Machine-learning estimates, not calculations

When a vacancy of C next to interstitial Na in 4H-SiC is calculated with estimated HSE06, the binding energy associated with v_C(0) + Na_i(+1) → v_C–Na_i(+1) is 1.08 eV. We ran ML-predicted HSE06 on Ag on Hf's site next to a vacancy of O in monoclinic HfO2 (remark: shallow levels aren't counted) and found that its location of ε(0/-1) above the valence band edge is 1.53 eV.